Machine-learning estimates, not calculations

With estimated r²SCAN+rVV10, we obtain for hexagonal Mg(101̄0) deposited on tetragonal NaMgAs(001) (remark: this method failed a lab check: work of separation) an ideal work of separation (W_sep) of 0.46 J/m^2. With estimated r²SCAN+rVV10, we obtain for P21/m TaS3(10-2) on P63/mmc MnTe(10-10) (remark: this method failed a lab check: work of separation) an ideal work of separation (W_sep) of 0.3 J/m^2. With estimated r²SCAN+rVV10, we obtain for hexagonal Mg(101̄1) deposited on monoclinic SrGa₄O₇(100) (remark: this method failed a lab check: work of separation) an ideal work of separation (W_sep) of 2.05 J/m^2. With estimated r²SCAN+rVV10, we obtain for cubic LaH₂(111) deposited on trigonal SrMg₂Sb₂(0001) (remark: this method failed a lab check: work of separation) an ideal work of separation (W_sep) of 0.97 J/m^2. With estimated r²SCAN+rVV10, we obtain for Im-3m Cs(110) on P4/nmm CuMnAs(001) an ideal work of separation (W_sep) of 0.94 J/m^2. Calculations on fcc Cu(100) deposited on tetragonal Fe₂B(101) with estimated r²SCAN+rVV10 yield an ideal work of separation (W_sep) of 3.37 J/m^2. Calculations on orthorhombic Cr₃C₂(100) deposited on cubic LaPt₂(100) with estimated r²SCAN+rVV10 yield an ideal work of separation (W_sep) of 3.28 J/m^2. Calculations on trigonal TiSe₂(0001) deposited on hexagonal LaSeF(101̄2) with estimated r²SCAN+rVV10 (remark: this method failed a lab check: work of separation) yield an ideal work of separation (W_sep) of 0.48 J/m^2. With estimated r²SCAN+rVV10, we obtain for rutile IrO₂(110) deposited on hcp Lu(0001) an ideal work of separation (W_sep) of 6.09 J/m^2. With estimated r²SCAN+rVV10, we obtain for cubic LuMg(110) deposited on orthorhombic Y₃Ge₅(010) an ideal work of separation (W_sep) of 2.09 J/m^2. With estimated r²SCAN+rVV10, we obtain for rhombohedral Bi₂Se₃(0001) deposited on tetragonal HfO₂(101) an ideal work of separation (W_sep) of 0.29 J/m^2. With estimated r²SCAN+rVV10, we obtain for Fm-3m Co2FeSi(100) on F-43m AlAs(110) (remark: this method failed a lab check: work of separation) an ideal work of separation (W_sep) of 2.2 J/m^2.